Values estimated by a neural network for materials that may not exist (not simulated directly):

ML-r2SCAN with HSE06 band edges gives a nitrogen-for-oxygen substitution (NO) in CuSr$_{3}$O$_{4}$ in C2/m (remark: further charges may be stable) an ε(+1/0) − E$_{v}$ of 1.0 eV. ML-r2SCAN with hybrid band edges predicts that amorphous Zn$_{0.8}$La$_{0.2}$O$_{1.1}$ on top of Ge (remark: a learned potential made the glass; this method failed a lab check) has a conduction-edge offset (barrier for electrons) of 0.8 eV. ML-DFT (r2SCAN) predicts that a neutral vacancy on the boron sublattice (VB) in Nb$_{3}$BAs in Cmcm (B-rich) has a formation energy E$_{f}$ of 2.0 eV. an ML model of an optimally tuned hybrid with spin-orbit coupling predicts that B-type gadolinium disilicate has a predicted band gap of 7.9 eV. ML-r2SCAN+rVV10 predicts that the V-terminated V$_{3}$Si(001) (A15 structure)/Ba(110) interface (remark: this method failed a lab check) has a work of separation W$_{sep}$ of 1.9 J/m2. ML-hybrid DFT (HSE06) predicts that N on C's site in Al4SiC4 in P63mc (remark: further charges may be stable) has an ε(0/-1) − E$_{v}$ of 2.2 eV. ML-r2SCAN+rVV10 predicts that AgSi$_{6}$F$_{5}$ in Cmcm has a conduction-band effective mass of 0.5 m_e. an ML model of a dielectric-dependent hybrid + SOC predicts that the β-Al$_{1.5}$Ga$_{0.5}$O$_{3}$/β-Al$_{0.25}$In$_{0.25}$Ga$_{1.5}$O$_{3}$ heterojunction, strained to β-Al$_{0.5}$In$_{0.25}$Ga$_{1.25}$O$_{3}$ (010) (remark: this method failed a lab check) has a valence-band offset (β-Al$_{1.5}$Ga$_{0.5}$O$_{3}$ minus β-Al$_{0.25}$In$_{0.25}$Ga$_{1.5}$O$_{3}$) of -0.1 eV. ML-DFT (r2SCAN) gives a neutral vacancy on the tin sublattice (VSn) in Ba$_{4}$In$_{3}$Sn in Pmm2 (Sn-rich) a formation energy E$_{f}$ of 2.2 eV. ML-r2SCAN+rVV10 with HSE06 band edges gives the LaP(100) [Fm$\bar{3}$m]/MoO$_{3}$(100) [Pnma] interface a valence-band offset (LaP minus MoO$_{3}$) of 2.9 eV. ML-DFT (r2SCAN) gives La$_{2}$Sn$_{3}$PtSb$_{4}$ in P$\bar{4}$m2 a plasma energy of 4.1 eV. ML-r2SCAN+rVV10 with HSE06 band edges gives the CaMgC$_{2}$O$_{6}$(10$\bar{1}$1) [R$\bar{3}$]/LaFeO$_{3}$(110) [Pnma] interface a valence-band offset (CaMgC$_{2}$O$_{6}$ minus LaFeO$_{3}$) of -1.4 eV.